Machine-learning estimates, not calculations

At the ML-predicted HSE06 level, the Mn–In complex (Mn_i–In_Si) in sinoite (disilicon dinitride oxide) shows an association energy for neutral pair from neutral constituents (isolated defects minus complex) of 4.13 eV.